ML estimates for known or invented materials (not first-principles results):

We ran ML-DD-RSH-CAM on a bromine-for-sulfur substitution in Ag₂SnGeS₄ (Pmn2₁, No. 31) (remark: further charges may be stable) and found that its ε(+1/0) − Ev is 1.66 eV.